Properties predicted by machine learning for possibly hypothetical materials (not simulated directly):

## non-crystalline boron magnesium aluminum titanium oxide (B0.44Mg0.26Al0.24Ti0.06O1.4)
ML-r²SCAN results
remark: a learned potential made the glass
low-frequency dielectric constant: 6.9

## SrPd6Cu6 (Immm)
ML-r²SCAN results
E_f: -0.2 eV atom⁻¹

## orthorhombic InY2N4(130) surface (Cmcm)
ML-r²SCAN results
r²SCAN ΔE_ads(H): -1.5 eV

## amorphous Si0.9B0.1O1.95 on InAs
ML-r²SCAN with hybrid band edges results
remark: a learned potential made the glass; this method failed a lab check
conduction band step from the semiconductor to the insulator: 5.1 eV

## CaIn2Te4 (Cccm)
ML-HSE results
high-frequency relative permittivity: 8

## orthorhombic AcCr3Sb4 (Fmmm)
ML-r²SCAN results
elastic shear modulus: 36 GPa

## monoclinic K2RbLa2PaO7 (P2/m)
ML-r²SCAN results
hole mass: 3.1 m_0

## cubic Sr2LuNbO6(111) surface (Fm-3m), from the bulk band edges
ML-r²SCAN results
ionisation energy: 3.3 eV